Rough figures, taken from calculations and perturbed at random

| crystal | space group | system | theory | remark | result |
|---|---|---|---|---|---|
| diamond cubic Si | Fd-3m | C at an interstitial site as a nearest neighbour of Bi substituting for Si | approximate HSE06 | the host may rearrange around Bi_Si–C_i(-1) | Fermi-level-dependent binding energy at the conduction band's bottom 1.11 eV |
| wurtzite GaN | - | P occupying one N site next to C on the N sublattice | approximate HSE06 | the host may rearrange around C_N(+3) | binding energy of the +3 complex 1.89 eV |